Estimated by a model fitted to DFT

formula  theory  remark  work of separation [J/m²]
Cmc2_1 molybdenum diphosphide (010) on top of P6_3/mmc titanium(10-11)  ML-estimated r²SCAN+rVV10  -  4.71
Pnma gadolinium aluminate (100) on top of Pna2_1 zinc silicon nitride (010)  ML-estimated r²SCAN+rVV10  -  2.03
I4/mmm Ca2ZnN2(110) on P63mc ZnO(10-10)  ML-estimated r²SCAN+rVV10  -  1.52
Fm-3m terbium monotelluride (100) on top of Fm-3m magnesium oxide (100)  ML-estimated r²SCAN+rVV10  this method failed a lab check: work of separation  0.34
Pm-3m Cu3Au(100) on top of P2_1/m hafnium triselenide (101)  ML-estimated r²SCAN+rVV10  this method failed a lab check: work of separation  1.86
P63/mmc ZrNi3(10-10) on Pm-3m Ti3InN(100)  ML-estimated r²SCAN+rVV10  -  4.07
Im-3m Li(110) on Cmcm CaTi2O4(021)  ML-estimated r²SCAN+rVV10  -  2.09
P4/mmm CoPt(001) on top of Pm-3m VTc(100)  ML-estimated r²SCAN+rVV10  -  5.23
Fm-3m Rh(111) on F-43m AlAs(111)A  ML-estimated r²SCAN+rVV10  this method failed a lab check: work of separation  2.71
P4/nmm TaMoN(001) on P63/mmc Ru2B3(10-11)  ML-estimated r²SCAN+rVV10  -  2.28
Pm-3m LaZn(110) on top of P6_3/mmc ruthenium(0001)  ML-estimated r²SCAN+rVV10  -  3.44
P2_1/m titanium trisulfide (001) on top of Fddd indium oxyfluoride (100)  ML-estimated r²SCAN+rVV10  -  0.34
Fm-3m triiron silicide (110) on top of Pbca palladium diselenide (001)  ML-estimated r²SCAN+rVV10  this method failed a lab check: work of separation  1.86
Pm-3m Ca3BiN(110) on I-42d CuInSe2(110)  ML-estimated r²SCAN+rVV10  -  1.12
molybdenum(110) on top of thorium dioxide (110)  ML-estimated r²SCAN+rVV10  this method failed a lab check: a work of adhesion's change between two substrates  1.36
Pm-3n V3Ge(110) on top of Cmcm YGe3(010)  ML-estimated r²SCAN+rVV10  -  4.66
titanium(0001) on top of zinc tungstate (010)  ML-estimated r²SCAN+rVV10  this method failed a lab check: a work of adhesion's change between two substrates  3.62
Ima2 Ca2Ga2O5(010) on P21/c Sr2B2O5(101)  ML-estimated r²SCAN+rVV10  -  1.03
Pm-3m barium stannate (100) on top of R-3m KErS2(10-14)  ML-estimated r²SCAN+rVV10  -  1.68
Pm-3n niobium-germanium(111) on top of P6_3/mmc chromium aluminum carbide (0001)  ML-estimated r²SCAN+rVV10  -  4.32
P-3m1 platinum ditelluride (0001) on top of R-3m uranyl fluoride (0001)  ML-estimated r²SCAN+rVV10  this method failed a lab check: work of separation  0.29
P6_3/mmc Ta2AlC(0001) on top of Fm-3m lanthanum monoselenide (100)  ML-estimated r²SCAN+rVV10  -  2.07
Fm-3m aluminum(100) on top of I-4 zinc indium selenide (001)  ML-estimated r²SCAN+rVV10  this method failed a lab check: work of separation  0.99
P-4m2 AlInP2(100) [zincblende (110)] on Fd-3m CoAl2O4(110)  ML-estimated r²SCAN+rVV10  -  1.82